Machine-learning estimates, not calculations

Within ML-estimated HSE06, the 1NN complex of Ti substituting for Ga with the H_i defect in β-Ga2O3 is found to have a neutral-state association energy of 0.02 eV.
Within surrogate HSE06, a single Nb atom replacing Al with one Li atom in place of a host Al atom as its nearest neighbour in α-Al2O3 is found to have a complex binding energy, Li_Al(-2) + Nb_Al(+2) → Li_Al–Nb_Al(0) of 2.17 eV.
The +2 state of diffusing Cd interstitials in bulk hexagonal BN was studied in ML-HSE06, where its long-range migration barrier equals 0.34 eV.
Within ML-predicted HSE06, the Be_Hf-La_Hf pair in monoclinic HfO2 is found to have a binding energy (positive if they attract) (Be_Hf(-2) + La_Hf(-1) → Be_Hf–La_Hf(-3)) of 0.28 eV.